Properties predicted by machine learning for materials that may not exist (not first-principles results):

ScN (F-43m), N on the Sc site by ML-r2SCAN with HSE06 band edges (remark: further charges may be stable) => transition level above valence band (0/-1) 2.27 eV
AgBi3O2(PO4)2 (P1), Ag vacancy by ML-r2SCAN with HSE06 band edges (remark: further charges may be stable) => transition level above valence band (0/-1) 1.01 eV